OMg2Ag (Cmcm) was studied in ML-DFT-r2SCAN, where its ρ·λ equals 21 ×10⁻¹⁶ Ω m². LaAuSn3 (I4mm) was studied in ML-DFT-r2SCAN, where its ρ·λ equals 20 ×10⁻¹⁶ Ω m². Within ML-DFT-r2SCAN, Pd2Pt5Ho (Pbam) is found to have a ρ·λ of 11 ×10⁻¹⁶ Ω m². Within ML-DFT-r2SCAN, Mo2Ir3Pt3 (Pmmm) is found to have a ρ·λ of 9 ×10⁻¹⁶ Ω m². K8CuBi5 (I-4) was studied in ML-r²SCAN+rVV10, where its ρ·λ equals 66 ×10⁻¹⁶ Ω m². ZrCo3Rh4 (P4/mmm) was studied in ML-DFT-r2SCAN, where its ρ·λ equals 15 ×10⁻¹⁶ Ω m². Al6CuSbAs2Rh6I2 (P3) was studied in ML-DFT-r2SCAN, where its ρ·λ equals 34 ×10⁻¹⁶ Ω m². Ni2Au5 (P4/mbm) was studied in ML-DFT-r2SCAN, where its ρ·λ equals 15 ×10⁻¹⁶ Ω m².